Crystal & Space group & Case & Theory & Result \\
\hline
P4/nmm SnO(001) on R-3c LaAlO3(10-11) & - & - & ML-r²SCAN+rVV10 & shortest nearest-neighbour distance across the interface 2.9 Å \\
Ca1 Ir3 La4 O12 & P$\bar{1}$ & - & ML-r2SCAN meta-GGA & Θ$_{D}$ 345 K \\
Al3 Ge2 Pt1 Y3 & P31m & - & ML-r2SCAN meta-GGA & K 96 GPa \\
Ca3(BO3)P & P63/mmc & - & ML-r2SCAN meta-GGA & minimum lattice thermal conductivity κ$_{min}$ 1.4 W/(m·K) \\
As1 Cr1 Ge1 O6 & C2/m & - & ML-r²SCAN+U & F$_{vib}$ including zero-point energy at 600 K 5 meV/atom \\
Ba1 Nb1 O6 Sb1 & P$\bar{3}$1c & temperature: 300 K & ML-r2SCAN meta-GGA & phononic thermal diffusivity 1.9 mm²/s \\
In3 Nb8 Zr1 & R3m & - & ML-r2SCAN meta-GGA & Θ$_{D}$ 268 K \\
Ca5 Co3 O12 & Pnma & - & ML-r²SCAN+U & volume scaling exponent of the magnetic moment 0.4 \\
Nb3Si(VO4)6 & R3 & - & ML-HSE06 hybrid DFT & normal-incidence reflectance below the band gap 0.12 \\
In2Pt2O7 & Fd-3m & at 300 K & ML-r2SCAN meta-GGA & phonon frequency below which 90% of the heat is carried 147 cm^-1 \\
Co2 Hf1 In1 & P4/mmm & - & ML-r2SCAN meta-GGA & solar-weighted absorptance of an optically thick sample 51 % \\
ScMgSn3 & Pbcm & - & ML-r2SCAN meta-GGA & elastic stiffness C33 91 GPa \\
Li2 Pt1 Se2 & Cmc2$_{1}$ & - & ML-r2SCAN meta-GGA & F$_{vib}$ including zero-point energy at 50 K 35 meV/atom \\
Be1 Mo1 Ni2(331) surface & Fm$\bar{3}$m & - & ML-r2SCAN meta-GGA & isotropic part of the surface stress tensor (positive for tension) 2.9 N/m \\
YSc4S8 & R-3m & - & ML-r2SCAN meta-GGA & K 56 GPa \\
Ag1 Rh2 Zn4 & R$\bar{3}$ & - & ML-r2SCAN meta-GGA & interband part of Im ε(ω) at a photon energy of 1.5 eV 22 \\